tetragonal SnMgCs2Te4 (I-42m, #121) | ML-r2SCAN+rVV10 | electron effective mass 0.4 m_e